Surrogate-model predictions

{"formula": "polar orthorhombic HfO2", "sg": "No. 29", "case": "complex of Sn substituting for Hf and P substituting for O", "xc": "ML-HSE06", "remark": "shallow levels aren't counted", "(-1/-3) defect level above the top of the valence band [eV]": 4.97}